ML-evGW0 gives InGa3Ag4Hg4Te12 (space group P-1) a predicted energy gap of 0.9 eV.
ML-DD-RSH-CAM with spin-orbit coupling predicts that Ca2ScTaO6 (space group P-1) has a predicted energy gap of 6.7 eV.
ML-HSEsol predicts that CaPb3Se4 (space group Cmmm) has a predicted energy gap of 0.8 eV.
ML-HSE06 gives PdPt4Zn (space group C2/m) a predicted energy gap of 0.0 eV.
ML-HSE06 gives FeAl(AsO4)2 (space group C2/m) a predicted energy gap of 3.7 eV.
ML-HSE06 gives Hf3O3N2 (space group R-3) a predicted energy gap of 4.6 eV.
ML-HSE06 gives Sb7O5F11 (space group C2) a predicted energy gap of 5.1 eV.
ML-G0W0 with spin-orbit coupling gives Cs3HS2O8 (space group Pm) a predicted energy gap of 8.9 eV.
ML-HSE06 predicts that Ge2H9AsN4O4S (space group P-1) has a predicted energy gap of 4.4 eV.
ML-HSE06 gives Na2Bi2PdO6 (space group C2/m) a predicted energy gap of 2.1 eV.
ML-HSE06 gives Ca30Ge7H6Os7Ru (space group P-1) a predicted energy gap of 0.3 eV.
ML-HSE06 gives CdMoSe4 (space group Pna21) a predicted energy gap of 1.3 eV.
ML-HSE06 gives Np2H2SeS (space group P-3m1) a predicted energy gap of 1.4 eV.
ML-HSE06 gives Sc2HfO5 (space group Pnma) a predicted energy gap of 4.7 eV.
ML-HSE06 predicts that Nb7Te12 (space group C2/m) has a predicted energy gap of 0.0 eV.
ML-HSE06 gives Zn11PdTe8Se4 (space group P1) a predicted energy gap of 0.7 eV.